At the ML-DFT (r2SCAN) level, GeNiSiTa3 in Cmcm shows a reflectance (dip in reflectance) of 45.4 %. According to ML-r2SCAN shifted to the HSE06 gap, F26K6PtSr3Zr3 in I-4m2 has an onset of direct absorption at 10 per μm of 7.72 eV. According to ML-DFT (r2SCAN), O3SiZn in R-3 has a transverse sound speed of 4.00 km/s. At the ML-DFT (r2SCAN) level, the Ba-Mn-Zn-Sn compound Ba2MnZn3Sn4 in P-4m2 shows a unscreened plasma energy of free electrons of 3.81 eV. According to ML-DFT (r2SCAN), the niobium vanadium phosphide NbV2P4 in P-1 has a bulk over shear modulus of 1.37. According to ML-DFT (r2SCAN), NiCd3 in I4/mmm has a resistivity times mean free path along worst axis of 14.3 ×10⁻¹⁶ Ω m². At the ML-DFT (r2SCAN) level, the erbium ytterbium sulfide Er2YbS4 in Pnma shows an elastic constant (C33) of 120 GPa. At the ML-r2SCAN+rVV10 level, Ta(110) on Mo2C(101) (ζ-Fe2N structure) (remark: this method failed a lab check) shows a work of adhesion (at most twice the metal's surface energy) of 5.1 J/m².